ML estimates for materials that may not exist (not first-principles results)

Compound	Space group	Case	Method	Remark	Result
La3PtNTe	P2_1/m, no. 11	-	ML-r2SCAN+rVV10	-	imaginary part of the interband dielectric function at 1.5 eV 5.7
Zr2TiSe	P4/nmm, no. 129	-	ML-r²SCAN	-	density of states at the Fermi level 0.6 per eV per atom
AsSCl	P3m1, no. 156	T = 300 K	ML-r2SCAN+rVV10	-	phonon frequency below which 50% of the heat is carried 58 cm^-1
Sc14ZrTi	Amm2	-	ML-r²SCAN	-	R at λ = 550 nm 54 %
La6Te5P	Cmmm	-	ML-r²SCAN	-	imaginary part of the interband dielectric function at 1.25 eV 4.7
NaCa2AlSe4	Pmn2_1, no. 31	native Na interstitial	ML-r2SCAN+rVV10 with HSE06 band edges	further charges may be stable	Ec − ε(+/0) 0.1 eV
BiRe3O12	P6_3/m, no. 176	-	ML-r2SCAN+U	-	saturation magnetization 0.01 T
Sr2CuGe	P21/m	-	ML-r²SCAN	-	imaginary part of the interband dielectric function at 1 eV 14